* Im-3m Fe(110) covered by Pm-3n W(100): ML-r2SCAN+rVV10 (remark: this method failed a lab check) ideal work of separation 5.47 J/m^2
* P6₃/mmc BN(0001) covered by Fd-3m LaPt₂(111): ML-r2SCAN+rVV10 (remark: this method failed a lab check) ideal work of separation 0.56 J/m^2
* amorphous P34Al34Lu32 oxide: ML-r2SCAN+rVV10 (remark: a learned potential made the glass) material density 4.83 g/cc
* orthorhombic PtWZr (Pnma, #62): ML-DFT-r2SCAN Drude plasma energy ħΩ_p 3.26 eV
* KAl8SnBi2Sb7 (R3m): ML-DFT-r2SCAN electronic dielectric permittivity εel (r2SCAN meta-GGA) 10.8
* monoclinic Mg₃Rb₂Te₄ (Pm, #6): ML-DD-r2SCANH with spin-orbit coupling estimated Eg 3.65 eV
* monoclinic Y₃LuO₆ (C2, #5), missing Lu atom: ML-DFT-HSE06 (remark: further charges may be stable) acceptor ionization energy (0/-1) 1.40 eV
* Zr₂Rh/ZnTe(001) Schottky contact: ML-DFT-r2SCAN γ_int 0.13 J/m^2
* Na14Y7Cd7Ge7B3 (P-1): ML-DFT-r2SCAN compression modulus 34.1 GPa
* tetragonal Cd₁₀Tl₅K₅Se₁₂O₈ (P-4, #81): ML-r2SCAN+rVV10 enthalpy of formation -0.96 eV atom⁻¹
* Cmc2₁ K₂Se₃(100) covered by C2/m TaAs₂(100): ML-r2SCAN+rVV10 (remark: this method failed a lab check) ideal work of separation 1.09 J/m^2
* triclinic In₄SrBaSe₈ (P-1, #2), temperature: 300: ML-r2SCAN+rVV10 direction-averaged phonon thermal conductivity of the isotopically pure crystal at 300 K from the Boltzmann transport equation with r2SCAN 0.60 W/mK
* triclinic BiNbTiO₆(001) surface (P-1, #2), from the bulk band edges: ML-DFT-HSE06 VBM depth below vacuum 6.33 eV
* triclinic Mo₂RuSe₄ (P-1, #2), Se-site As, in the growth that favours it most: ML-r2SCAN with HSE06 band edges (remark: further charges may be stable) formation energy for EF in the middle of the band gap 0.72 eV
* monoclinic GeSb₄S₇ (P2₁/m, #11), missing Sb atom, in the growth that favours it most: ML-r2SCAN+rVV10 with HSE06 band edges (remark: further charges may be stable) formation energy for EF in the middle of the band gap 0.74 eV
* Cmcm Fe₃Al₂Si₄(001) on top of P4₂/nmc ZrO₂(101): ML-r2SCAN+rVV10 with HSE06 band edges (remark: this method failed a lab check) n-type SBH 1.41 eV
* MnGe2O6 (P42/mnm): ML-r2SCAN+U G 144 GPa
* ZnSiO3 (R-3), Zn migration by the vacancy mechanism, charge: 2, path: the easiest: ML-r2SCAN on a learned potential's paths diffusion barrier 0.50 eV
* rhombohedral HfUGd₂O₈ (R-3m, #166): ML-DFT-r2SCAN estimated Eg 1.74 eV
* Pm-3m PrMg(100) on P4/nmm WO3(001): ML-r2SCAN+rVV10 with HSE06 band edges (remark: this method failed a lab check; 4f levels left out) n-type SBH -0.99 eV
* monoclinic CuCsHP₃O₁₀ (C2, #5): ML-r2SCAN+U valence-band hole effective mass 8.7 m_e
* cubic MnMoAs(110) surface (F-43m, #216): ML-r2SCAN+rVV10 surface formation energy 2.30 J/m^2
* rhombohedral CdMgSi₂P₄ (R3m, #160): ML-DFT-r2SCAN direction-averaged phonon thermal conductivity of the isotopically pure crystal at 300 K from the Boltzmann transport equation with r2SCAN 11.6 W/mK
* monoclinic Zr₂SeS₅ (Pm, #6): ML-DFT-HSE06 estimated Eg 1.66 eV
* orthorhombic ZnHgSe₂(100) surface (Pna2₁, #33), from the bulk band edges: ML-DFT-HSE06 VBM depth below vacuum 5.95 eV
* amorphous ZrO₂–crystalline CuSb interface: ML-DFT-r2SCAN (remark: a learned potential made the glass) ideal work of separation with unrelaxed surfaces 0.26 J/m^2
* orthorhombic MgLi₂Ge₃ (Cmcm, #63), Ge vacancy (V_{Ge}) diffusion, path: the easiest: ML-r2SCAN on a learned potential's paths diffusion barrier 0.43 eV
* Sr2Zn12Al5 (R-3m): ML-DFT-r2SCAN Drude plasma energy ħΩ_p 4.41 eV
* monoclinic In₃GdO₆ (C2, #5), at 300 K: ML-DFT-r2SCAN phonon thermal conductivity of the isotopically pure crystal 8.8 W/mK
* triclinic Pb₅Zr₄TiO₁₅ (PZT 80/20) (P1, #1): ML-DFT-r2SCAN electron effective mass 2.9 m_e
* FeCo2Si on AlGaN2(000-1): ML-r2SCAN with HSE06 band edges (remark: this method failed a lab check) n-type SBH 1.68 eV
* a-Sr₀.₆₈Zr₀.₂₃B₀.₀₉O₁.₂₈: ML-r2SCAN with HSE06's shift (remark: a learned potential made the glass; this method failed a lab check) estimated Eg (Tauc) 4.77 eV